Approximate values from a learned model for real and hypothetical materials (not calculations):

[ML-HSE06 + spin-orbit coupling] Zn0.5625Mg0.4375S0.125Se0.875/In0.4375Ga0.5625P interface grown on GaAs(001) (remark: this method failed a lab check): CBO (second layer − the first layer) = -0.07 eV
[ML-HSE06 + spin-orbit coupling] In0.875Ga0.125As/In0.875Ga0.125As0.6875P0.3125 interface grown on InP(001) (remark: this method failed a lab check): CBO (second layer − the first layer) = 0.14 eV
[ML-HSE06 + spin-orbit coupling] In0.25Al0.75P0.25Sb0.75/In0.5625Al0.1875Ga0.25As interface grown on InP(110) (remark: this method failed a lab check): CBO (second layer − the first layer) = -0.56 eV
[ML-HSE06 + spin-orbit coupling] In0.1875Ga0.8125As/HgS on Ge(110) (remark: this method failed a lab check): CBO (second layer − the first layer) = -0.98 eV
[ML-HSE06 + spin-orbit coupling] Cd0.5625Mg0.4375Se0.6875Te0.3125/In0.625Ga0.375As0.625Sb0.375 interface grown on GaSb(001) (remark: this method failed a lab check): CBO (second layer − the first layer) = -0.59 eV
[ML-HSE06 + spin-orbit coupling] Al0.8125Ga0.1875As0.75Sb0.25/InAs on AlSb(001) (remark: this method failed a lab check): CBO (second layer − the first layer) = -0.90 eV
[ML-HSE06 + spin-orbit coupling] In0.8125Al0.1875As/In0.1875Al0.75Ga0.0625As0.1875Sb0.8125 interface grown on GaSb(001) (remark: this method failed a lab check): CBO (second layer − the first layer) = 1.16 eV
[ML-HSE06 + spin-orbit coupling] In0.25Ga0.75As0.75Sb0.25/GaAs0.1875Sb0.8125 interface grown on CdSe0.5Te0.5(110) (remark: this method failed a lab check): CBO (second layer − the first layer) = 0.51 eV
[ML-HSE06 + spin-orbit coupling] In0.25Al0.125Ga0.625As/In0.375Al0.625As0.1875P0.8125 interface grown on GaAs(001) (remark: this method failed a lab check): CBO (second layer − the first layer) = 0.21 eV
[ML-HSE06 + spin-orbit coupling] GaAs0.5625Sb0.4375/In0.8125Ga0.1875Sb0.5P0.5 on InP(001) (remark: this method failed a lab check): CBO (second layer − the first layer) = 0.00 eV
[ML-HSE06 + spin-orbit coupling] In0.375Ga0.625As/Ge0.875Sn0.125 interface grown on GaAs(001) (remark: this method failed a lab check): CBO (second layer − the first layer) = 0.18 eV
[ML-HSE06 + spin-orbit coupling] CdS/Al0.75Ga0.25As0.3125Sb0.6875 on InP(001) (remark: this method failed a lab check): CBO (second layer − the first layer) = 1.02 eV
[ML-HSE06 + spin-orbit coupling] CdS/GaAs0.0625Sb0.9375 interface grown on In0.125Al0.875Sb(001) (remark: this method failed a lab check): CBO (second layer − the first layer) = 0.39 eV
[ML-HSE06 + spin-orbit coupling] AlAs0.3125Sb0.6875/ZnTe on AlSb0.1875P0.8125(001) (remark: this method failed a lab check): CBO (second layer − the first layer) = 0.49 eV
[ML-HSE06 + spin-orbit coupling] Al0.3125Ga0.6875N/In0.25Al0.4375Ga0.3125N interface grown on GaN(0001) (remark: this method failed a lab check): CBO (second layer − the first layer) = -0.57 eV
[ML-HSE06 + spin-orbit coupling] InAs/GaAs0.875Sb0.125 interface grown on InAs(001) (remark: this method failed a lab check): CBO (second layer − the first layer) = 0.18 eV
[ML-HSE06 + spin-orbit coupling] Al0.125Ga0.875As0.4375Sb0.5625/In0.8125Ga0.1875As0.625P0.375 interface grown on GaAs0.9375Sb0.0625(001) (remark: this method failed a lab check): CBO (second layer − the first layer) = -0.64 eV
[ML-HSE06 + spin-orbit coupling] Si0.6875Ge0.1875Sn0.125/Si0.84375Ge0.0625Sn0.09375 interface grown on GaAs(001) (remark: this method failed a lab check): CBO (second layer − the first layer) = -0.15 eV
[ML-HSE06 + spin-orbit coupling] In0.125Ga0.875As0.625P0.375/Hg0.625Cd0.3125Mg0.0625S interface grown on GaAs(110) (remark: this method failed a lab check): CBO (second layer − the first layer) = -1.03 eV
[ML-HSE06 + spin-orbit coupling] Ge/Si0.3125Ge0.6875 on In0.3125Al0.6875P(001) (remark: this method failed a lab check): CBO (second layer − the first layer) = -0.08 eV
[ML-HSE06 + spin-orbit coupling] GaAs/InAs0.5625Sb0.4375 interface grown on GaAs0.5625Sb0.4375(001) (remark: this method failed a lab check): CBO (second layer − the first layer) = -0.16 eV
[ML-HSE06 + spin-orbit coupling] In0.6875Ga0.3125As/GaAs0.0625Sb0.9375 interface grown on InP(001) (remark: this method failed a lab check): CBO (second layer − the first layer) = 0.93 eV
[ML-HSE06 + spin-orbit coupling] In0.5Al0.5As0.625P0.375/InP interface grown on InP(001) (remark: this method failed a lab check): CBO (second layer − the first layer) = -0.39 eV
[ML-HSE06 + spin-orbit coupling] GaAs0.5625Sb0.4375/GaAs0.75P0.25 interface grown on In0.1875Al0.8125As0.8125Sb0.1875(001) (remark: this method failed a lab check): CBO (second layer − the first layer) = -0.05 eV